Machine-learning estimates, not calculations

ML-estimated r2SCAN+rVV10 predicts that InP(110) (F-43m) with a CrB(111) (Cmcm) overlayer (remark: this method failed a lab check: work of separation) has an interface separation energy of 1.84 J m⁻².
ML-estimated r2SCAN+rVV10 predicts that P63/mmc Be(10-11) on P-6m2 ZrTe(10-11) has an interface separation energy of 2.29 J m⁻².
ML-estimated r2SCAN+rVV10 predicts that ZnSe(110) (F-43m) with an YGe3(021) (Cmcm) overlayer (remark: this method failed a lab check: work of separation) has an interface separation energy of 0.84 J m⁻².
ML-estimated r2SCAN+rVV10 predicts that a Sn(100)/IrSi(011) stack (remark: this method has passed no lab check, and failed one on pairs that react) has a work of interfacial separation per unit area of 1.83 J m⁻².
ML-estimated r2SCAN+rVV10 gives Pm-3m TbHg(110) on Pm-3m YbHg(111) an interface separation energy of 1.88 J m⁻².
ML-estimated r2SCAN+rVV10 predicts that Ir3Si(110) (I4/mcm) with a Fe(110) (Im-3m) overlayer has an interface separation energy of 5.08 J m⁻².
ML-estimated r2SCAN+rVV10 gives ScAl3(111) (Pm-3m) with an AlTi4N3(0001) (P63/mmc) overlayer an interface separation energy of 4.37 J m⁻².
ML-estimated r2SCAN+rVV10 gives CuRhO2(01-12) (R-3m) with a Ta2Se(001) (P4/nmm) overlayer (remark: this method failed a lab check: work of separation) an interface separation energy of 0.79 J m⁻².